Rough figures, taken from calculations and perturbed at random.

[approximate r²SCAN+rVV10 with HSE06 band edges] The valence band offset of Si with respect to Mg2Ge for magnesium germanide (111) with a silicon(111) overlayer is -0.15 eV.
Within the approximate r²SCAN+rVV10 with HSE06 band edges approximation, the valence band offset of Bi2Se3 with respect to Ba2HfS4 for R-3m Bi2Se3(0001) on I4/mmm Ba2HfS4(001) takes the value -0.42 eV.
For a system consisting of tetragonal zirconia(001) with a barium hexafluorotitanate (10-10) overlayer, the approximate r²SCAN+rVV10 with HSE06 band edges valence band offset of BaTiF6 with respect to ZrO2 is about -2.14 eV.
Within approximate r²SCAN+rVV10 with HSE06 band edges, the valence band offset of ZnO with respect to ScAl3N4 for ScAl3N4(010) [wurtzite (11-20)] with a zinc oxide (11-20) overlayer comes to -0.28 eV.
In approximate r²SCAN+rVV10 with HSE06 band edges, the valence band offset of CaZn2As2 with respect to Ge4As2Te7 associated with Ge4As2Te7(0001) with a CaZn2As2(0001) overlayer is about 0.60 eV.
Going by approximate r²SCAN+rVV10 with HSE06 band edges, the valence band offset of Ba2ZrO4 with respect to AlSb for aluminum antimonide (110) with a Ba2ZrO4(001) overlayer should be -2.8 eV.
For a system consisting of strontium fluoride (110) with a Ba3As2O8(01-12) overlayer, the approximate r²SCAN+rVV10 with HSE06 band edges valence band offset of Ba3As2O8 with respect to SrF2 is 2.05 eV.
Turning to F-43m BP(110) on P4mm BaTiO3(110), the approximate r²SCAN+rVV10 with HSE06 band edges valence band offset of BP with respect to BaTiO3 amounts to about 2.67 eV.
For a system consisting of cubic cadmium selenide (110) with a HoNiSb(110) overlayer (remark: 4f levels left out), the approximate r²SCAN+rVV10 with HSE06 band edges valence band offset of HoNiSb with respect to CdSe is 1.24 eV.
For GeAsSe(001) with a ferroelectric orthorhombic hafnium oxide (100) overlayer, we find the approximate r²SCAN+rVV10 with HSE06 band edges valence band offset of HfO2 with respect to GeAsSe to be -1.5 eV.
Note on Pnna SnWO4(010) on R-3 MgTiO3(01-12): valence band offset of SnWO4 with respect to MgTiO3 with approximate r²SCAN+rVV10 with HSE06 band edges is 2.57 eV.
Based on approximate r²SCAN+rVV10 with HSE06 band edges, the valence band offset of ZrSe3 with respect to Ge2Sb2Te5 for P21/m ZrSe3(001) on P-3m1 Ge2Sb2Te5(0001) is estimated at -1.1 eV.
Approximate r²SCAN+rVV10 with HSE06 band edges valence band offset of GeO2 with respect to RbLaO2 for RbLaO2(0001) with a tetragonal germanium dioxide (110) overlayer: about -3.6 eV.
Checked the approximate r²SCAN+rVV10 with HSE06 band edges valence band offset of CsAgO with respect to CaCN2 for calcium cyanamide (11-20) with a CsAgO(110) overlayer and got -0.8 eV.
Density functional theory with approximate r²SCAN+rVV10 with HSE06 band edges puts the valence band offset of InGaSb2 with respect to MoSe2 for molybdenum diselenide (0001) with an InGaSb2(100) [zincblende (110)] overlayer at about 0.93 eV.
